Surrogate-model predictions

We ran ML-r2SCAN+rVV10 on Pm-3m YbPd(110) on P-4m2 AlInP2(100) [zincblende (110)] (remark: this method failed a lab check: work of separation) and found that its work of separation W_sep is 1.7 J/m^2.
We ran ML-r2SCAN+rVV10 on P63/mcm Ta5N6(0001) on P-3m1 Pr2O3(0001) (remark: this method failed a lab check: work of separation) and found that its work of separation W_sep is 1.8 J/m^2.
When a film of YZn (111) (Pm-3m) on PdHg (110) (P4/mmm) is calculated with ML-r2SCAN+rVV10, the work of separation W_sep is 2.5 J/m^2.
When a film of YSi2 (001) (I41/amd) on NdCd (100) (Pm-3m) is calculated with ML-r2SCAN+rVV10, the work of separation W_sep is 3 J/m^2.
When a film of SrMg (100) (Pm-3m) on HfRu (110) (Pm-3m) is calculated with ML-r2SCAN+rVV10, the work of separation W_sep is 2.4 J/m^2.
When a film of BaZnO2 (01-12) (P3121) on InN (11-20) (P63mc) is calculated with ML-r2SCAN+rVV10, the work of separation W_sep is 1.5 J/m^2.
We ran ML-r2SCAN+rVV10 on a film of Cr3C (010) (Pnma) on Ga2O3 (10-11) (R-3c) (remark: this method failed a lab check: work of separation) and found that its work of separation W_sep is 3.8 J/m^2.
We ran ML-r2SCAN+rVV10 on a film of Ba2ZrS4 (001) (I4/mmm) on Cs2SnCl6 (100) (Fm-3m) and found that its work of separation W_sep is 0.2 J/m^2.
We ran ML-r2SCAN+rVV10 on a film of CdS (110) (F-43m) on LiTa3O8 (110) (C2/c) and found that its work of separation W_sep is 0.3 J/m^2.
When a film of ZrRh3 (111) (Pm-3m) on Er (0001) (P63/mmc) is calculated with ML-r2SCAN+rVV10, the work of separation W_sep is 4.1 J/m^2.
When Cmc21 Zn2PN3(100) on Pnma LaFeO3(110) is calculated with ML-r2SCAN+rVV10, the work of separation W_sep is 1.5 J/m^2.
When P4/mbm Hf3Ge2(100) on Fm-3m Rh2P(110) is calculated with ML-r2SCAN+rVV10, the work of separation W_sep is 3.6 J/m^2.